At the ML-r2SCAN+U and HSE06 level, KFe(HAsO3)2 (P63mc) shows a piezoelectric voltage constant g_33 maximized over crystal orientation of 183 mV m/N. According to ML-r2SCAN+rVV10 and r2SCAN, ordered Cs2.5K0.5Bi (P-6m2) has a piezoelectric voltage constant g_33 maximized over crystal orientation of 86 mV m/N. At the ML-r2SCAN meta-GGA level, CsBVO4F (Cc) shows a piezoelectric voltage constant g_33 maximized over crystal orientation of 172 mV m/N. At the ML-r2SCAN and HSE06 level, melilite-type Gd2Be2GeO7 shows a piezoelectric voltage constant g_33 maximized over crystal orientation of 13 mV m/N. At the ML-r2SCAN meta-GGA level, C13H11N3O5 (P21) shows a piezoelectric voltage constant g_33 maximized over crystal orientation of 139 mV m/N. According to ML-r2SCAN meta-GGA, CuGa5S8 (F-43m) has a piezoelectric voltage constant g_33 maximized over crystal orientation of 7 mV m/N. At the ML-r2SCAN meta-GGA level, BaHfSi3O9 (P-6c2) shows a piezoelectric voltage constant g_33 maximized over crystal orientation of 18 mV m/N. According to ML-r2SCAN meta-GGA, Nb3AsP6O24 (R3) has a piezoelectric voltage constant g_33 maximized over crystal orientation of 78 mV m/N. According to ML-r2SCAN+rVV10 and r2SCAN, Fr3Na3As2S6 (Cmc21) has a piezoelectric voltage constant g_33 maximized over crystal orientation of 80 mV m/N. According to ML-r2SCAN+rVV10 and r2SCAN, ordered Sr3InBiSe0.5S5.5 (C2) has a piezoelectric voltage constant g_33 maximized over crystal orientation of 49 mV m/N. According to ML-r2SCAN+U and HSE06, Mn5O9 (P1) has a piezoelectric voltage constant g_33 maximized over crystal orientation of 24 mV m/N. At the ML-r2SCAN+rVV10 and r2SCAN level, Sr2Al2S5 (I-4m2) shows a piezoelectric voltage constant g_33 maximized over crystal orientation of 66 mV m/N.